Approximate values from a learned model for real and hypothetical materials (not first-principles results).

We ran ML-r2SCAN+rVV10 on a-Bi0.52Se0.28As0.12Ge0.08 (remark: a learned potential made the glass) and found that its E_form is -0.11 eV per atom.

We ran ML-r2SCAN+rVV10 on Hf0.41Nb0.31Ga0.28 metallic glass (remark: a learned potential made the glass) and found that its E_form is -0.18 eV per atom.

When a-Se0.45Ge0.42S0.13 is calculated with ML-r2SCAN+rVV10 (remark: a learned potential made the glass), the E_form is -0.17 eV per atom.

We ran ML-r2SCAN+rVV10 on a-Sn0.68Ga0.23Zn0.09O1.8 (remark: a learned potential made the glass) and found that its E_form is -1.78 eV per atom.

We ran ML-r2SCAN+rVV10 on a-Zr0.62La0.24Si0.08Y0.06O1.85 (remark: a learned potential made the glass) and found that its E_form is -3.67 eV per atom.

We ran ML-r2SCAN+rVV10 on a-GeSiOx (Ge:Si = 79:21) (remark: a learned potential made the glass) and found that its E_form is -1.98 eV per atom.

We ran ML-r2SCAN+rVV10 on amorphous zirconium titanium oxynitride (Zr0.56Ti0.44O0.24N1.173) (remark: a learned potential made the glass) and found that its E_form is -2.04 eV per atom.

When amorphous Al50Ba24Hf18La8 oxynitride with 42% N is calculated with ML-r2SCAN+rVV10 (remark: a learned potential made the glass), the E_form is -2.48 eV per atom.

When a-Mg0.35Nb0.35Si0.3O1.82 is calculated with ML-r2SCAN+rVV10 (remark: a learned potential made the glass), the E_form is -2.92 eV per atom.

We ran ML-r2SCAN+rVV10 on a-C0.43Zr0.23Ta0.18H0.16 (2.426 g/cm3) (remark: a learned potential made the glass) and found that its E_form is -0.29 eV per atom.

We ran ML-r2SCAN+rVV10 on amorphous Ba62Y38 oxynitride with 50% N (remark: a learned potential made the glass) and found that its E_form is -2.08 eV per atom.

When a-Se0.51As0.3In0.12Sb0.07 is calculated with ML-r2SCAN+rVV10 (remark: a learned potential made the glass), the E_form is -0.19 eV per atom.

We ran ML-r2SCAN+rVV10 on amorphous Ga77Co14Al9 oxynitride with 50% N (remark: a learned potential made the glass) and found that its E_form is -1.31 eV per atom.

When Fe0.68Si0.23Co0.09 metallic glass is calculated with ML-r2SCAN (remark: a learned potential made the glass), the E_form is -0.08 eV per atom.

When amorphous silicon boron oxynitride (Si0.82B0.18O1.206N0.469) is calculated with ML-r2SCAN+rVV10 (remark: a learned potential made the glass), the E_form is -2.28 eV per atom.

When a-Se0.55Te0.4As0.05 is calculated with ML-r2SCAN+rVV10 (remark: a learned potential made the glass), the E_form is 0.09 eV per atom.

When a-Se0.87As0.07Cu0.06 is calculated with ML-r2SCAN+rVV10 (remark: a learned potential made the glass), the E_form is 0.05 eV per atom.

When amorphous Hf56La30Sr14 oxide is calculated with ML-r2SCAN+rVV10 (remark: a learned potential made the glass), the E_form is -3.71 eV per atom.

When a-Al0.6La0.23Nb0.17O1.67 is calculated with ML-r2SCAN+rVV10 (remark: a learned potential made the glass), the E_form is -3.31 eV per atom.

We ran ML-r2SCAN+rVV10 on a-Zr0.87Ga0.13Ox (remark: a learned potential made the glass) and found that its E_form is -3.48 eV per atom.

We ran ML-r2SCAN+rVV10 on amorphous Sc43Hf39Si14Al4 oxynitride with 50% N (remark: a learned potential made the glass) and found that its E_form is -2.61 eV per atom.

We ran ML-r2SCAN+rVV10 on amorphous Al58Mg35Ti7 oxide (remark: a learned potential made the glass) and found that its E_form is -3.15 eV per atom.

When a-Sn0.37Zn0.25In0.23Ti0.15O1.64 is calculated with ML-r2SCAN+rVV10 (remark: a learned potential made the glass), the E_form is -1.98 eV per atom.

We ran ML-r2SCAN+rVV10 on a-Zr0.46Bi0.44Ti0.1O1.78 (remark: a learned potential made the glass) and found that its E_form is -2.68 eV per atom.

When a-Sb0.42Se0.31As0.27 is calculated with ML-r2SCAN+rVV10 (remark: a learned potential made the glass), the E_form is -0.01 eV per atom.

When amorphous Ti34Hf33Te33 oxide is calculated with ML-r2SCAN+rVV10 (remark: a learned potential made the glass), the E_form is -2.71 eV per atom.

We ran ML-r2SCAN on a-B0.45Fe0.4Co0.15 (remark: a learned potential made the glass) and found that its E_form is -0.03 eV per atom.

We ran ML-r2SCAN+rVV10 on non-crystalline Hf₀.₆₈Al₀.₃₂OxNy (N/(N+O) = 0.5) (remark: a learned potential made the glass) and found that its E_form is -2.55 eV per atom.

We ran ML-r2SCAN on Co0.65B0.29Hf0.06 metallic glass (remark: a learned potential made the glass) and found that its E_form is -0.09 eV per atom.

When amorphous silicon boron barium oxynitride (Si0.49B0.41Ba0.1O0.711N0.656) is calculated with ML-r2SCAN+rVV10 (remark: a learned potential made the glass), the E_form is -1.92 eV per atom.

We ran ML-r2SCAN on Hf0.72Zr0.18La0.1 metallic glass (remark: a learned potential made the glass) and found that its E_form is 0.16 eV per atom.

When amorphous zirconium hafnium lanthanum oxynitride (Zr0.74Hf0.17La0.09O1.257N0.465) is calculated with ML-r2SCAN+rVV10 (remark: a learned potential made the glass), the E_form is -3.11 eV per atom.